Task: estimate the ML-r2SCAN+U result for CoF24Fe5K6Zn2 [P-3m1, #164].
Answer: E_form -2.77 eV per atom

Task: estimate the ML-r2SCAN with hybrid band edges result for the GaN–Be0.9Ba0.1O0.86N0.1 interface (remark: a learned potential made the glass; this method failed a lab check).
Answer: electron tunneling barrier 2.47 eV